Estimates, from a fitted model

For each compound: ML-estimated refractive index; ML-estimated mean atomic volume [Å³]
Cs2CrS4 (cesium chromium sulfide) 2.12, 32
Ba2ZnGe2SeO10 1.74, 14.9
Mn2InTaO6 (manganese indium tantalum oxide) 2.11, 11.9
SmInS3 2.84, 22
KAlSe2 2.03, 28
RbSiH3O 1.59, 15.9
Li2SbF5 1.50, 12.9
terbium ruthenate 2.79, 12.0